# Approximate values from a learned model for real and hypothetical materials (not simulated directly)

Sn–Se glass (29 at.% Sn and 71 at.% Se) was studied in ML-r²SCAN+rVV10 (remark: a learned potential made the glass), where its modulus of elasticity equals 20.6 GPa. Within ML-r²SCANh, Ti6Ag2O13 in No. 4 is found to have a clamped-ion dielectric permittivity ε(∞) of 5.08. Within ML-r²SCAN+rVV10, HgCdS2 in I-42d (at 300 K) is found to have a lattice contribution to thermal conductivity in the isotopically pure limit of 0.69 W m⁻¹ K⁻¹. Within ML-r²SCAN+rVV10, a neutral N-site vacancy in HfC2N4 in No. 14 (nitrogen chemical potential at its upper limit) is found to have a formation energy E_f of 2.29 eV. Within ML-r²SCAN+rVV10, the ZrTe2/monolayer GaSe junction is found to have an unrelaxed work of separation W_sep of 0.24 J/m². the SrSnO3/LaAlxSc1−xO3 (x = 0.25) heterojunction on NaNbO3(001) was studied in an ML model of a dielectric-dependent hybrid + spin-orbit coupling (remark: this method failed a lab check), where its conduction-band offset (LaAl0.25Sc0.75O3 minus SrSnO3) equals 2.35 eV. A neutral Se-site vacancy in ordered BeS0.25Se0.75 in No. 215 (selenium chemical potential at its upper limit) was studied in ML-r²SCAN+rVV10, where its formation energy E_f equals 5.27 eV. HfZnN2 in I-42d was studied in ML-r²SCAN, where its effective hole mass equals 1.43 mₑ. Within ML-r²SCAN, a Be3Mo electrode on a-Al2O3 (remark: a learned potential made the glass; this method failed a lab check) is found to have an effective metal work function of 3.82 eV. a Rh3Al electrode on a-HfSiO4 was studied in ML-r²SCAN (remark: a learned potential made the glass; this method failed a lab check), where its effective metal work function equals 4.73 eV. Within ML-r²SCAN, BiTiGdO6 in No. 4 is found to have an effective hole mass of 5.4 mₑ. Within ML-r²SCAN+rVV10, Ge–P–Se glass (41 at.% Ge, 10 at.% P and 49 at.% Se) (remark: a learned potential made the glass) is found to have a modulus of elasticity of 26.8 GPa. the (110) Rh3CaSi2 surface in No. 74 was studied in ML-r²SCAN, where its surface energy per unit area equals 1.90 J/m². Within ML-r²SCAN+rVV10, the Ru(10-11)/monolayer PtSe2 junction is found to have an unrelaxed work of separation W_sep of 2.15 J/m². Within ML-r²SCAN+rVV10, the Pt(001)–B-terminated TiB2(0001) interface (remark: this method failed a lab check) is found to have a work of separation (WoS) of 4.88 J/m². CuTi2B9N9 in No. 1 was studied in ML-r²SCAN, where its shear elastic modulus equals 100 GPa.